ML-HSE06 predicts that triclinic Hf2O27Sb6Zr4 [No. 1] has an electronic dielectric constant of 4.0.
ML-HSE06 gives orthorhombic Am3O8Re [No. 29] an electronic dielectric constant of 5.5.
ML-r2SCAN gives rhombohedral CdSeTeZn [No. 160] a r2SCAN electronic dielectric constant of 7.1.
ML-r2SCAN gives triclinic LaRbTe3Zn [No. 2] an electronic dielectric constant of 5.8.
ML-r2SCAN predicts that tetragonal AlCs4Nb10O40ReSr8 [No. 83] has a r2SCAN electronic dielectric constant of 4.4.
ML-r2SCAN gives tetragonal NbO4Sn2 [No. 84] an electronic dielectric constant of 6.7.
ML-HSE06 predicts that trigonal AlCaO6Ru [No. 149] has an electronic dielectric constant of 6.5.
ML-r2SCAN0 gives triclinic PbTiO3 (lead(II) titanate) [No. 1] an electronic dielectric constant of 5.1.
ML-HSE06 gives tetragonal F4FeRb2 [No. 139] an electronic dielectric constant of 2.1.
ML-r2SCAN predicts that tetragonal Ba2FGaO3 [No. 129] has an electronic dielectric constant of 3.6.
ML-HSE06 gives monoclinic F4FeNbO2 [No. 7] an electronic dielectric constant of 3.3.
ML-r2SCAN and r2SCAN+rVV10 gives LiGaSnSe4 [I-4] an electronic dielectric constant of 6.2.
ML-r2SCAN gives monoclinic Ag3F7Pd [No. 8] an electronic dielectric constant of 5.7.
ML-HSE06 gives monoclinic FeI5Tl3 [No. 11] an electronic dielectric constant of 5.4.
ML-HSE06 predicts that orthorhombic IrLaO9Sc2Sr3 [No. 47] has an electronic dielectric constant of 4.4.
ML-HSE06 gives tetragonal FrNa2S4Sb [No. 121] an electronic dielectric constant of 3.7.